# Learned estimates of DFT results for known or invented materials (not calculations)

## titanium aluminum selenide (Ti6AlSe2) (P-62m)
ML-r2SCAN meta-GGA results
G: 59 GPa

## Sc12Zn18Ir2Ru3 (Pmmm)
ML-r2SCAN meta-GGA results
bulk modulus B: 106 GPa

## Mg3Sb2(0001) [P-3m1] on a BaTiO3(100) [P4mm] substrate, coincidence cell 2
ML-r²SCAN+rVV10 with HSE06 band edges results
valence band discontinuity ΔEv (positive if higher in Mg3Sb2): 3.51 eV

## glassy Ga14Si4As39Se43
ML-r²SCAN+D3 results
remark: a learned potential made the glass
predicted E_gap (excl. tail states): 1.57 eV

## Pm-3m MgAg(111) on Pnma Sb2Se3(100)
ML-r²SCAN+rVV10 results
remark: this method failed a lab check
W_sep: 0.99 J m⁻²

## glassy Ge28S72
an ML model of a learned potential results
density (d): 2.30 g cm⁻³

## ZnHf2N2Se2 (C2/m)
ML-r2SCAN meta-GGA results
average electron effective mass: 0.68 m_0

## LaRh5P2 (Immm)
ML-r2SCAN meta-GGA results
predicted bandgap: 0.00 eV

## glassy Zr0.73Al0.27O1.266N0.4
ML-r²SCAN+rVV10 results
remark: a learned potential made the glass
ΔE_form: -3.03 eV/atom

## Sc3Sr/amorphous ZrO2 interface
ML-r2SCAN meta-GGA results
remark: a learned potential made the glass
unrelaxed work of separation: 4.22 J m⁻²

## Sn5PoTe4 (R3m)
ML-r²SCAN+rVV10 results
average electron effective mass: 0.195 m_0

## CuHgAsWO6F3 (P-1), (100)-oriented surface
ML-r2SCAN meta-GGA results
surface energy per unit area: 0.32 J m⁻²

## SrCo3 (Pm-3m), (111) surface
ML-r2SCAN meta-GGA results
workfunction: 2.76 eV

## CdCs4Sb2F12 (R-3m)
ML-r²SCAN+rVV10 results
heat of formation: -2.77 eV/atom

## glassy (MgO)0.398(SiO2)0.36(Al2O3)0.13(La2O3)0.112
ML-r2SCAN meta-GGA results
remark: a learned potential made the glass
energy of formation per atom: -3.14 eV/atom

## Zr(0001) on Al-terminated AlB2(0001)
ML-r²SCAN+rVV10 results
remark: this method failed a lab check
W_sep: 4.27 J m⁻²